Surrogate-model predictions

Q: What does ML-estimated HSE06 give for an As_Si substitution next to an In_Si substitution in 4H-SiC (P63mc)?
A: The pair binding energy for a Fermi level at the conduction band's bottom is 0.42 eV.

Q: What does estimated HSE06 give for the first-neighbour pair formed by a single B atom replacing Ga and a single Nb atom replacing Ga in zinc-blende GaAs (remark: shallow levels aren't counted)?
A: The location of ε(+2/+1) above the valence band edge is 0.36 eV.

Task: estimate the ML-predicted HSE06 result for the nearest-neighbour configuration of P at a site normally held by O and Al on the Hf sublattice in baddeleyite-type HfO2 (remark: shallow levels aren't counted).
Answer: transition level above valence band (+6/+4) 1.21 eV

Task: estimate the ML-predicted HSE06 result for the first-neighbour pair formed by the F_O substitutional defect and the Ni interstitial in wurtzite ZnO (P63mc).
Answer: binding energy of the pair in charge state +3 -1.21 eV

Task: estimate the estimated HSE06 result for a nearest-neighbor pair of a Na atom at an interstitial site and a Cu atom at an interstitial site in α-quartz SiO2 (remark: shallow levels aren't counted).
Answer: ε(0/-2) − E_V 7.69 eV

Q: What does ML-predicted HSE06 give for Ba on Ga's site next to Ca on Ga's site in wurtzite GaN (P63mc)?
A: The binding energy (positive if they attract) (Ba_Ga(-1) + Ca_Ga(-1) → Ba_Ga–Ca_Ga(-2)) is -0.32 eV.

Task: estimate the ML-estimated HSE06 result for a Cu_i interstitial beside nitrogen substituting for oxygen in rutile TiO2.
Answer: defect-pair binding energy for N_O(-1) + Cu_i(+2) → N_O–Cu_i(+1) 0.45 eV

Task: estimate the ML-estimated HSE06 result for a vacant P site beside Ta replacing a Ga atom in zinc-blende GaP (F-43m).
Answer: binding energy of the complex formed via Ta_Ga(+1) + v_P(+1) → Ta_Ga–v_P(+2) 0.52 eV

Q: What does ML-estimated HSE06 give for a nearest-neighbor pair of an O vacancy and Fe at a Sn site in rutile SnO2?
A: The binding energy (positive if they attract) (Fe_Sn(0) + v_O(+1) → Fe_Sn–v_O(+1)) is 0.37 eV.

Task: estimate the ML-predicted HSE06 result for hafnium substituting for boron paired with sodium at a boron site in zinc-blende BAs (remark: shallow levels aren't counted).
Answer: +1/0 level relative to the VBM 0.5 eV

Q: What does ML-estimated HSE06 give for Li at an interstitial site directly beside Mg substituting for B in cubic BN?
A: The neutral binding energy is 6.55 eV.

Q: What does ML-estimated HSE06 give for the Y-on-Zr substitution in the first coordination shell of the Re-on-Hf substitution in HfZrO4 (Pc) (an ordered alloy) (remark: shallow levels aren't counted)?
A: The (-3/-4) level measured from the valence band maximum is 5.21 eV.

Task: estimate the surrogate HSE06 result for one Hf atom in place of a host Be atom paired with substitutional As on the O site at nearest-neighbour distance in wurtzite BeO (P63mc).
Answer: binding energy (positive if they attract) (As_O(+2) + Hf_Be(+2) → As_O–Hf_Be(+4)) -1.48 eV

Task: estimate the ML-predicted DFT-HSE06 result for carbon substituting for oxygen next to the vanadium interstitial in cubic Y2O3 (Ia-3).
Answer: binding energy of the complex for (C_O–vanadium_i) (q = -1) formed from C_O (q = -2) + vanadium_i (q = +1) (isolated defects minus complex) 1.89 eV

Q: What does ML-HSE06 give for Sn on Ge's site next to interstitial F in diamond-cubic Ge (Fd-3m)?
A: The energy released by the reaction Sn_Ge(0) + F_i(-1) → Sn_Ge–F_i(-1) is -0.01 eV.

Q: What does ML-estimated r2SCAN give for Ta_In bound to a nearest-neighbour In vacancy in charge state -3 in In2O3 (bixbyite)?
A: The energy barrier for diffusion (excluding formation) is 2.85 eV.

Q: What does ML-predicted HSE06 give for a complex of Ni on the Si site and Si substituting for Hf in HfSiO4 (I41/amd)?
A: The energy lowering upon pairing, Ni_Si(-2) + Si_Hf(-1) → Ni_Si–Si_Hf(-3) is 0.33 eV.

Q: What does ML-r2SCAN give for migration of interstitial Cu in Al2O3 (C2/m) (θ-phase, charge 0)?
A: The migration barrier is 0.09 eV.

Q: What does ML-predicted DFT-HSE06 give for the complex formed by vanadium in an interstitial position and a gallium-on-arsenic substitution in aluminum arsenide (remark: shallow levels aren't counted)?
A: The charge-state transition level (+/0) referenced to the VBM is 0.6 eV.

Q: What does estimated HSE06 give for the Y_Si-Be_i pair in diamond cubic Si (Fd-3m)?
A: The complex binding energy with E_F at mid-gap is 1.57 eV.

Q: What does ML-HSE06 give for the nearest-neighbour configuration of Ti substituting for Ga and the H_i defect in β-Ga2O3?
A: The binding energy when E_F lies at mid-gap is -0.39 eV.

Q: What does surrogate r2SCAN give for Fe substituting Ti and migrating via a Ti vacancy in TiSi2 (Fddd) (C54)?
A: The energy barrier for diffusion (excluding formation) is 4.18 eV.

Task: estimate the ML-r2SCAN result for diffusing Si interstitials, q = +2 in ZrO2 (tetragonal).
Answer: rate-limiting migration barrier 1.76 eV

Q: What does ML-predicted HSE06 give for the Re_Zn-Re_Zn pair in zinc-blende ZnS?
A: The binding energy (positive if they attract) (Re_Zn(0) + Re_Zn(+1) → Re_Zn–Re_Zn(+1)) is 0.61 eV.

Q: What does ML-HSE06 give for a Si vacancy next to a Li atom at an interstitial site in β-Si3N4?
A: The energy released by the reaction v_Si(-3) + Li_i(+1) → v_Si–Li_i(-2) is 4.13 eV.

Q: What does estimated HSE06 hybrid DFT give for substitutional tin on the aluminum site complexed with vanadium at an interstitial site in 2H-aluminum nitride (remark: shallow levels aren't counted)?
A: The donor level (+1/0) above Ev is 3.82 eV.

Task: estimate the ML-HSE06 result for the 1NN complex of one Te atom in place of a host O atom with B at a site normally held by Mg in rock-salt MgO.
Answer: binding energy with pair and constituents neutral 1.82 eV

Q: What does ML-HSE06 give for the F_O-Cl_i pair in sinoite (Si2N2O)?
A: The complex binding energy for total charge -2 is 0.45 eV.

Task: estimate the ML-predicted r2SCAN result for Zr on Ag moving with a neighbouring V_Ag in Ag (fcc).
Answer: diffusion barrier 0.74 eV

Q: What does estimated HSE06 give for a complex of substitutional Be on the In site and C at a site normally held by P at nearest-neighbour separation in zinc-blende InP (F-43m)?
A: The complex binding energy, Be_In(-1) + C_P(-1) + h⁺ → Be_In–C_P(-1) is -0.35 eV.

Q: What does ML-predicted r2SCAN give for I_O bound to a nearest-neighbour O vacancy, q = +1 in SnO (P4/nmm) (tetragonal)?
A: The energy barrier for diffusion (excluding formation) is 2.01 eV.

Task: estimate the ML-predicted HSE06 result for Mn occupying one Sr site as a nearest neighbour of N substituting for O in tetragonal SrTiO3 (remark: shallow levels aren't counted).
Answer: +8/+6 thermodynamic level (from VBM) 0.45 eV